Compound; Symmetry; Theory; Result
LaMg6Zn4; P-6m2; ML-r²SCAN; plasma frequency ωp 4.23 eV
Hf3Sc8NbSi2As10P2; P1; ML-r²SCAN; plasma frequency ωp 2.34 eV
FePt₁₂Cu₃; P4/mmm; ML-r²SCAN; plasma frequency ωp 5.03 eV
Ti₆MnGa₂; P6̄2m; ML-r²SCAN; plasma frequency ωp 2.17 eV
La₄Tl₃N₂; C2/m; ML-r²SCAN+rVV10; plasma frequency ωp 2.20 eV
Zr₆Zn₁₄Ge₇N₁₉; P6₃/m; ML-r²SCAN; plasma frequency ωp 1.99 eV
Sc₂AlCrC₃; Pm; ML-r²SCAN; plasma frequency ωp 2.24 eV
Y₅Pb₃; P6₃/mcm; ML-r²SCAN; plasma frequency ωp 1.57 eV
La6CoTl2; Amm2; ML-r²SCAN+rVV10; plasma frequency ωp 1.81 eV
Ca₃SnGePd₂; P6̄m2; ML-r²SCAN; plasma frequency ωp 4.10 eV
Sc2TaPd9; P4/mmm; ML-r²SCAN; plasma frequency ωp 3.28 eV
CaMn; Cmcm; ML-r²SCAN, from the Fermi surface; mean plasma frequency 2.61 eV
Sc₃Al₃C; Fd3̄m; ML-r²SCAN; plasma frequency ωp 1.98 eV
YZr₁₀Sc₂Ti₅; F4̄3m; ML-r²SCAN; plasma frequency ωp 2.17 eV
La₂ScPd₃Al₄; Pnma; ML-r²SCAN; plasma frequency ωp 2.82 eV
TiPb2; Fd-3m; ML-r²SCAN; r2SCAN plasma frequency 3.78 eV
MgCo₆As₄; P6̄m2; ML-r²SCAN; plasma frequency ωp 1.82 eV
CaLa₅In₄; P3m1; ML-r²SCAN; plasma frequency ωp 1.78 eV
CaScBi6; P4/mmm; ML-r²SCAN+rVV10; plasma frequency ωp 5.64 eV
Fr₂Y₃S₆; C2/m; ML-r²SCAN+rVV10; plasma frequency ωp 1.45 eV
La₃AgGa₃Ge₂; P6̄2m; ML-r²SCAN; plasma frequency ωp 2.84 eV
Y9In2Si2SbPd4; P4/mmm; ML-r²SCAN; plasma frequency ωp 2.96 eV
Pt₂ZrIn; Pmmn; ML-r²SCAN; plasma frequency ωp 4.38 eV
LaAgCo₂; Pnma; ML-r²SCAN; plasma frequency ωp 2.09 eV
Nb2RhGa3; I4/mmm; ML-r²SCAN; plasma frequency ωp 3.34 eV
Mn4Al3Cr12Co3; C2221; ML-r²SCAN; plasma frequency ωp 1.63 eV
Bi16Se3; R-3m; ML-r²SCAN; plasma frequency ωp 1.44 eV
SrPdGa₃; P42₁2; ML-r²SCAN; plasma frequency ωp 3.88 eV
Ca₃Si₄; Immm; ML-r²SCAN; plasma frequency ωp 3.65 eV
Th₂InSb; Fm3̄m; ML-r²SCAN+rVV10; plasma frequency ωp 3.24 eV
CoIrGaAl; P4mm; ML-r²SCAN; plasma frequency ωp 4.33 eV
Ca₃GaSn₈; P3m1; ML-r²SCAN; plasma frequency ωp 3.32 eV